Estimates from a network trained on simulations for materials that may not exist (not calculations)

Hg3As4O8 (space group P1, no. 1); ML-r²SCAN+rVV10; hole effective mass mh*: 1.2 m0
Rb2HPO4 (space group Imma); ML-r²SCAN; hole effective mass mh*: 9 m0
nickel hafnium oxide (Ni2HfO5) (space group P1, no. 1); ML-r²SCAN+U; hole effective mass mh*: 4 m0
C14H22Zn2Si (space group Cmcm, no. 63); ML-r²SCAN+rVV10; hole effective mass mh*: 4 m0
iron platinum phosphide (FePtP6) (space group Pn-3, no. 201); ML-r²SCAN; hole effective mass mh*: 0.24 m0
LiUPaAsO8 (space group P1, no. 1); ML-r²SCAN; hole effective mass mh*: 20 m0
LuPO4 (space group I41/amd); ML-r²SCAN; hole effective mass mh*: 3.0 m0
CrFeI2O8 (space group C2); ML-r²SCAN+U; hole effective mass mh*: 12 m0
Y2GeTe4 (space group C2/m, no. 12); ML-r²SCAN+rVV10; hole effective mass mh*: 0.5 m0
Rb3Ca(PO4)2 (space group C2/m, no. 12); ML-r²SCAN; hole effective mass mh*: 5 m0
lanthanum tungsten oxide (La2WO5) (space group P4/m, no. 83); ML-r²SCAN+U; hole effective mass mh*: 5 m0
V-Fe-Ni-Sn compound V2FeNiSn2 (space group I-42d, no. 122); ML-r²SCAN; hole effective mass mh*: 2.1 m0
Ba2Li2US5 (space group C2/m); ML-r²SCAN+rVV10; hole effective mass mh*: 4 m0
sodium tin vanadium oxide (Na2SnV2O6) (space group C2/m, no. 12); ML-r²SCAN+U; hole effective mass mh*: 7 m0
C14H10ClN3O3S (space group P-1, no. 2); ML-r²SCAN+rVV10; hole effective mass mh*: 9 m0
FeCTaO6 (space group P4_2nm, no. 102); ML-r²SCAN+U; hole effective mass mh*: 2.3 m0
NaNbO3 (sodium niobium oxide) (space group C2/c, no. 15); ML-r²SCAN, averaged at 300 K, over all directions; avg. mh*: 6 m0
TlSbH2F8 (space group C2/m, no. 12); ML-r²SCAN+rVV10; hole effective mass mh*: 3.1 m0
K2Bi2TeSe4S7 (space group R3m, no. 160); ML-r²SCAN+rVV10; hole effective mass mh*: 1.5 m0
Zn2V2N7 (space group C2/m); ML-r²SCAN; hole effective mass mh*: 1.2 m0
Rb2BeF4 (rubidium fluoroberyllate) (space group Pnma, no. 62); ML-r²SCAN; hole effective mass mh*: 15 m0
lead copper zinc oxide (Pb3Cu8ZnO8) (space group C2, no. 5); ML-r²SCAN; hole effective mass mh*: 2.8 m0
HgInSeBr (space group P3m1, no. 156); ML-r²SCAN+rVV10; hole effective mass mh*: 0.6 m0
cesium zirconium oxide (Cs2Zr6O13) (space group C2/m, no. 12); ML-r²SCAN; hole effective mass mh*: 10 m0
calcium tin antimonide (Ca8SnSb4) (space group Fd-3m, no. 227); ML-r²SCAN+rVV10; hole effective mass mh*: 2.2 m0
Cu2Ga2SeTe3 (space group C2, no. 5); ML-HSE06 with spin-orbit coupling where it matters, averaged at 300 K, over all directions; direction-averaged hole mass from HSE06: 0.4 m0
CuAgRhO2F (space group Pna2_1, no. 33); ML-r²SCAN; hole effective mass mh*: 3 m0
magnesium nickel molybdenum oxide (Mg2NiMo3O12) (space group P2_12_12_1, no. 19); ML-r²SCAN; hole effective mass mh*: 13 m0
barium magnesium bismuth hydride (BaMgBiH) (space group P3m1, no. 156); ML-r²SCAN+rVV10; hole effective mass mh*: 0.6 m0
magnesium cadmium plutonium oxide (MgCd2PuO6) (space group R3, no. 146); ML-r²SCAN; hole effective mass mh*: 7 m0
BaTm5Lu3O13 (space group P4bm); ML-r²SCAN; hole effective mass mh*: 2.7 m0
CaHf3TeO10 (space group Imma, no. 74); ML-r²SCAN; hole effective mass mh*: 1.9 m0